Estimated by a model fitted to DFT

compound & symmetry & case & functional & remark & acceptor ionization energy (0/−) [eV] \\
\hline
alpha-Al2O3 & R-3c & F on O's site next to interstitial Cr & ML-HSE06 & shallow levels aren't counted & 6.91 \\